Estimates, from a fitted model

For each compound: ML-estimated band-gap energy [eV]; ML-estimated volume per atom [Å³]; ML-estimated melting temperature [K]; ML-estimated bulk modulus [gigapascals]; ML-estimated Debye temperature [kelvin]
Bi0.9Sb0.1SeI = 1.3 32.3 801 22 127
Mg0.24Ni2.76P2O8 = 4.7 10.54 1622 120 591
TlLaO2 = 2.9 19.13 1519 64 222
MgGdBO4 (space group Pnma) = 6.6 11.00 1839 140 526
SnIrV = 0.8 18.33 1807 160 304
B2WO6 = 3.6 11.64 1141 47 400
Na2NiO6 = 1.9 11.83 784 41 384
Ag0.43Na2.57YCl6 = 4.9 25.6 765 22 219
CsSnAs = 0.63 35.7 928 25 168
Zn0.3Cu0.7I2 = 2.7 33.9 673 19 133
Na2Sb4S4O19 = 4.6 14.13 832 31 296
CsKSe = 2.9 40.2 990 16 140
BaDy2Ti3O10 = 3.3 12.50 1954 140 475
Li0.2Ag0.8BiSe2 = 0.49 25.2 996 51 169
InSnAsSe0.7S0.3 = 0.66 26.5 964 39 193
Bi4Ba3Te4Se5 = 0.47 33.3 1235 37 177
MgFe2Se4 = 0.51 21.6 1145 43 228
CuTbIrTe3 = 0.27 24.5 1407 57 189
Ca0.6Sr0.4Cr2O4 = 2.7 10.87 2225 160 579
K3ClO = 3.2 26.5 930 23 271
In0.19Ga0.81CsSe0.052 (space group P63mc) = 0.8 40.4 748 15 131
HoTa0.75Nb0.25O4 = 4.7 12.21 2179 170 417
SiAg8Se6 = 1.1 21.9 1076 48 151
Ag5FeS4 = 1.0 19.45 1064 58 175
Mo6Mg2La3S12 = 1.1 20.0 1687 90 310
CsKNb0.01Mo0.99O4 = 4.5 20.5 1129 25 210
CsTb9Hg4Se18 = 1.5 27.8 1534 51 175
Cs2Mg3Ge2O0.05S7.95 = 3.5 26.6 1173 26 235
AlNaAg2F6 = 4.8 12.41 955 65 331
Bi0.46Sb1.54Se2.82S0.18 = 1.0 27.0 869 34 173
ZrRb2Br6 = 3.4 34.1 1013 13 136
Cu2K2S5 = 1.5 22.9 764 26 235